Machine-learning estimates, not calculations

zinc-blende GaP, complex of substitutional La on the Ga sublattice and Mg substituting for Ga by surrogate HSE06 → binding energy (attraction positive) for La_Ga(0) + Mg_Ga(-1) → La_Ga–Mg_Ga(-1) 0.02 eV
4H-SiC, complex of a Te_Si substitution and a V_Si vacancy by surrogate HSE06 → binding energy with the Fermi level at the valence band's top 0.45 eV
bixbyite In2O3, 1NN complex of a single As atom replacing In with Ga on the In sublattice by estimated HSE06 → Fermi-level-dependent binding energy at the conduction band's bottom 0.09 eV
diamond cubic Si in Fd-3m, V_Si vacancy paired with a N_i interstitial by ML-estimated HSE06 → reaction energy gain for v_Si(-1) + N_i(0) → v_Si–N_i(-1) 2.76 eV
2H-WS2 in P63/mmc, F on S's site next to interstitial H by estimated HSE06 → complex binding energy with E_F at mid-gap 1.1 eV
rutile TiO2 in P42/mnm, Ba at a Ti site paired with a H_i interstitial by estimated HSE06 → pair binding energy at total charge +1 0.24 eV
wurtzite GaN, La substituting for Ga paired with a missing Ga atom by estimated HSE06 → energy released by the reaction La_Ga(0) + v_Ga(-1) → La_Ga–v_Ga(-1) 1.12 eV
α-Al2O3, first-neighbour pair formed by substitutional Cl on the O site and interstitial O by ML-estimated HSE06 → fixed-charge binding energy for Cl_O(+1) + O_i(+2) → Cl_O–O_i(+3) -0.02 eV
c-BN, nearest-neighbour pair of a single Ga atom replacing B and Mn at an interstitial site by ML-HSE06 → binding energy (positive if they attract) (Ga_B(0) + Mn_i(0) → Ga_B–Mn_i(0)) 0.73 eV
cubic CeO2, complex of P replacing a Ce atom and a F_i interstitial by ML-estimated HSE06 → binding energy for all-neutral constituents 3.01 eV
hexagonal germania, complex of a C substitutional on O and an interstitial vanadium atom by ML-predicted HSE06 → complex binding energy for Fermi level in the middle of the gap (> 0 is attractive) 2 eV
Hf0.5Zr0.5O2 in hafnia's polar orthorhombic form, with Hf and Zr in alternate (001) planes, Ca in place of one Zr atom next to an In_Hf substitution by surrogate HSE06 → binding energy (positive if they attract) (between neutral defects) 0.66 eV
SiGe, ordered as zinc blende (the real alloy is random), Al on Si's site next to interstitial O by ML-estimated HSE06 → binding energy (positive if they attract) (between neutral defects) 0.17 eV
zinc-blende InP, C at a P site next to substitutional K on the In sublattice by surrogate HSE06 → reaction energy gain for C_P(-1) + K_In(-1) → C_P–K_In(-2) 0.17 eV
rhombohedral LaAlO3, V_La-Cl_i complex by ML-HSE06 → Fermi-level-dependent binding energy at the conduction band's bottom 0.41 eV
wurtzite ZnO, Br at a site normally held by O adjacent to the As-on-Zn substitution by estimated HSE06 → binding energy (positive if they attract) (As_Zn(+1) + Br_O(+1) + e⁻ → As_Zn–Br_O(+1)) -0.35 eV
bixbyite Sc2O3, magnesium on the scandium site next to a nickel interstitial by surrogate HSE06 → binding energy (positive if they attract) (between neutral defects) 3.51 eV
bulk 2H-WSe2, B on W's site next to a vacancy of W by surrogate HSE06 → binding energy, neutral complex from neutral partners 1.17 eV
molybdenite (MoS2) in P63/mmc, substitutional Na on the Mo site adjacent to P on the Mo sublattice by estimated HSE06 → binding energy for Na_Mo(-2) + P_Mo(-1) → Na_Mo–P_Mo(-3) 0.24 eV
HfSiO4 in I41/amd, Na_i-Ni_i complex by ML-estimated HSE06 → fixed-charge binding energy for Na_i(-1) + Ni_i(0) → Na_i–Ni_i(-1) 1.11 eV
In0.5Ga0.5As, with In and Ga in alternate (001) planes (the real alloy is mostly random), single Cd atom replacing Ga and the Ba_Ga substitutional defect on neighbouring sites by ML-estimated HSE06 → complex binding energy for total charge -2 -0.27 eV
zinc-blende GaAs in F-43m, C replacing an As atom next to interstitial F by ML-estimated HSE06 → binding energy (positive if they attract) (Fermi level at the conduction band's bottom) -0.27 eV
monoclinic HfO2 in P21/c, Si replacing an O atom next to Sr on the Hf site by ML-predicted HSE06 → binding energy (positive if they attract) (Si_O(+2) + Sr_Hf(-2) → Si_O–Sr_Hf(0)) 1.88 eV
β-Ga2O3, single Na atom replacing Ga next to one C atom in place of a host O atom by surrogate HSE06 → binding energy associated with C_O(+4) + Na_Ga(-2) → C_O–Na_Ga(+2) 3.65 eV